# Values estimated by a neural network for real and hypothetical materials

We ran ML-r²SCAN+U on FrPF4·2H2O in #15 and found that its estimated band gap is 6.6 eV.

When ZrO2 with a HfTi metal gate is calculated with ML-r2SCAN (remark: a learned potential made the glass; this method failed a lab check), the effective work function is 3.7 eV.

When amorphous In33Sn31Ga24Zn12 oxide is calculated with ML-r²SCAN+rVV10 (remark: a learned potential made the glass), the density is 6.3 g/cm³.

When Ag(001) on RhSi(001) (FeSi structure) is calculated with ML-r²SCAN+rVV10 (remark: this method failed a lab check), the work of separation is 2.1 J/m².